Estimated by a model fitted to DFT

formula & method & remark & ideal work of separation (W_sep) [J/m²] \\
\hline
KMnF3 (111) covered by AlTi4N3 (0001) & surrogate r2SCAN+rVV10 & this method failed a lab check: work of separation & 2.5 \\
Zr2Ni (110) covered by ZrW2 (111) & surrogate r2SCAN+rVV10 & - & 5.7 \\
α-W (100) covered by HoTl (110) & surrogate r2SCAN+rVV10 & - & 3.8 \\
TlInS2 (0001) covered by ScNi2 (110) & surrogate r2SCAN+rVV10 & this method failed a lab check: work of separation & 1.5 \\